# Properties predicted by machine learning for known or invented materials

## Ca2H6Br3Cl3O2 (#2)
ML-r2SCAN+rVV10 results
predicted dE_g/d ln V: -1.86 eV

## RbYTaMoN5 (R-3m)
ML-r2SCAN results
predicted dE_g/d ln V: -0.13 eV

## Re6Ba16O37 (#12)
ML-r2SCAN results
predicted dE_g/d ln V: -0.28 eV

## SnFeF5 (#71)
ML-r2SCAN+U results
predicted dE_g/d ln V: 5.54 eV

## N4H8Na2O8 (#141)
ML-r2SCAN+rVV10 results
predicted dE_g/d ln V: 1.21 eV

## Mn3Gd4La8S18O3 (#31)
ML-r2SCAN results
predicted dE_g/d ln V: 3.01 eV

## Ga5LiSe8 (#111)
ML-r2SCAN results
predicted dE_g/d ln V: -2.62 eV

## In2Mn3Y3BO15 (#166)
ML-r2SCAN+U results
predicted dE_g/d ln V: -4.86 eV